Estimated by a model fitted to DFT

According to ML-predicted HSE06, the N_O–Sc_Hf complex in monoclinic HfO₂ [P2₁/c] (remark: shallow levels aren't counted) has a transition level above valence band (+1/-2) of 2.12 eV.